Surrogate-model predictions

When P4/ncc Sr3SiO5(101) on C2/c Y2GeO5(10-1) is calculated with estimated r²SCAN+rVV10, the work of separation is 1.64 J/m².